Estimates, from a fitted model

Table. ML-estimated electron affinity [eV].
Pb0.4Sn0.6Se, 4.03
HSr$_2$Al(CN$_2$)$_4$, 1.31
Pd$_2$Se$_7$S$_3$, 4.40
KAu, 2.02
K$_2$NaGa$_3$Sb$_4$, 2.80
Rb$_4$BeP$_2$ (R-3m), 1.30
Fe$_3$Sb$_3$P$_8$, 4.09
Ba$_{0.85}$Ca$_{0.15}$O, 0.81
BaGa$_6$O$_{10}$, 3.32
BaGeTe2, 3.15
K$_5$Zn$_4$Sn$_5$H$_4$S$_{17}$As, 3.40